Surrogate-model predictions

Ge, P_Ge + V_Ge complex [+1], diamond-cubic by ML-predicted r2SCAN → long-range migration barrier 1.5 eV
fluorite CaF2, Be_Ca substitution paired with a Cr atom at an interstitial site by surrogate HSE06 (remark: shallow levels aren't counted) → transition level for -1/-2 relative to the VBM 8.73 eV
monoclinic ZrO2, Sc at a site normally held by Zr adjacent to an empty Zr lattice site by estimated HSE06 (remark: shallow levels aren't counted) → ε(-1/-2) above the valence band maximum 2.14 eV
bulk 2H-WSe2, O substituting for Se next to a Ta_W substitution by surrogate HSE06 → complex binding energy with E_F at the conduction band's bottom 0.27 eV
SiC [P63mc], vacancy-mediated In diffusion, 4H, on Si's site, paired with a vacancy of Si, charge +1 by surrogate r2SCAN → migration enthalpy 6.7 eV
monoclinic HfO2 [P21/c], one Na atom in an interstitial position adjacent to Cu at an interstitial site by surrogate HSE06 → association energy for Cu_i(-1) + Na_i(0) → Cu_i–Na_i(-1) 0.48 eV
zinc-blende ZnS, 1NN complex of a single Al atom replacing Zn with Cu at an interstitial site by ML-HSE06 (remark: shallow levels aren't counted) → ε(+2/0) referenced to the valence band edge 2.32 eV
WS2 [P63/mmc], +2 state of interstitial Cu atoms, bulk 2H by estimated r2SCAN → migration energy 0.61 eV
orthorhombic Si2N2O, Ge_Si substitutional defect paired with Co at an interstitial site at nearest-neighbour distance by surrogate HSE06 (remark: shallow levels aren't counted) → transition level below conduction band (+2/+1) 5.67 eV
wurtzite GaN, Mo substituting for Ga paired with one Ge atom in place of a host Ga atom at nearest-neighbour distance by ML-predicted HSE06 → binding energy (positive if they attract) (Ge_Ga(+1) + Mo_Ga(0) → Ge_Ga–Mo_Ga(+1)) 0.06 eV
alpha-quartz SiO2 [P3221], As_Si-Y_Si pair by surrogate HSE06 (remark: shallow levels aren't counted) → 0/-2 thermodynamic level (from VBM) 5.35 eV
SiGe, ordered as zinc blende (the real alloy is random), O on Si's site next to interstitial Cu by ML-estimated HSE06 → fixed-charge binding energy (q = +1) 0.93 eV
GaSb [F-43m], S interstitial, q = +2, zinc-blende by ML-estimated HSE06 → long-range migration barrier 1.06 eV
bixbyite In2O3, substitutional S on the O site paired with substitutional Mn on the In site at nearest-neighbour distance by surrogate HSE06 → binding energy when E_F lies at the conduction band's bottom 0.39 eV
diamond, interstitial Be atom paired with a single Si atom replacing C at nearest-neighbour distance by ML-predicted HSE06 → binding energy for Si_C(0) + Be_i(0) → Si_C–Be_i(0) 0.08 eV
Hf0.5Zr0.5O2 in hafnia's polar orthorhombic form, with Hf and Zr in alternate (001) planes, O on Zr's site next to Y on Hf's site by ML-HSE06 (remark: shallow levels aren't counted) → transition level above valence band (-4/-5) 4.36 eV